# Properties predicted by machine learning for materials that may not exist

ML-r2SCAN with HSE06 band edges run on BeMnSe2 [I-42d], interstitial Be (remark: further charges may be stable) finished: (+/0) donor level above the valence band = 2.4 eV
ML-r2SCAN with HSE06 band edges run on CuCr4VS8 [No. 51], Cr self-interstitial (remark: further charges may be stable) finished: (+/0) donor level above the valence band = 1.1 eV